| crystal | space group | functional | remark | result |
|---|---|---|---|---|
| amorphous 69Ta2O5–19Nb2O5–12Al2O3 (mol%) | - | ML-r2SCAN meta-GGA | a learned potential made the glass | static relative permittivity εr 17 |
| intermetallic Ho2Pt2Cd3 | Cmmm | ML-HSE06 hybrid DFT | 4f levels left out | estimated energy gap 0.0 eV |